These calculated values have been blurred a little, so none is exact

4H-SiC (space group P63mc), B on C's site next to a vacancy of Si
functional: approximate HSE06
remark: B_C–v_Si can rearrange into a lower defect; v_Si can rearrange into a lower defect
pair binding energy (positive = bound) for B_C⁻ + V_Si²⁻ ⇌ (B_C-V_Si)³⁻: 0.02 eV

HfO2 (space group Pca21), interstitial O next to interstitial O
functional: approximate HSE06
pair binding energy (positive = bound) for O_i⁰ + O_i⁰ ⇌ (O_i-O_i)⁰: 0.23 eV